# A fitted model's guesses for known or invented materials (not simulated directly)

Calculations on the (0001) facet of TlBiS₂ (thallium bismuth disulfide) (R3̄m) with ML-r2SCAN+rVV10 yield an ionization energy of 4.4 eV.

With ML-r2SCAN+rVV10, we obtain for a Sr₃ZnTcO₆(0001) slab (R3̄c) an ionization energy of 3.4 eV.

Calculations on the (0001) surface of Zn3ScAlSe6 (R3m) with ML-DFT-r2SCAN yield an ionization energy of 5.7 eV.

Calculations on a K₆CuI₃Cl₄(010) slab (Cmmm) with ML-r2SCAN+rVV10 yield an ionization energy of 4.1 eV.

Calculations on the (110) surface of KGdNiO3 (Cmcm) with ML-r2SCAN+rVV10 yield an ionization energy of 3.2 eV.

With ML-DFT-r2SCAN, we obtain for the (101) surface of MgInSiN3 (C222) an ionization energy of 5.0 eV.

With ML-DFT-r2SCAN, we obtain for a CdBi₂O₄(100) slab (P2₁/c) an ionization energy of 5.2 eV.

Calculations on the (11-24) surface of Bi2O3 (P-31c) with ML-r2SCAN+D4 yield an ionization energy of 4.9 eV.